# ML estimates (not simulated directly)

According to ML-r²SCAN, quasi-harmonic to first order, Bi3Ga5O12 (Ia-3d) has a mean linear thermal expansion coefficient at 300 K from r2SCAN of 11.0 ppm/K.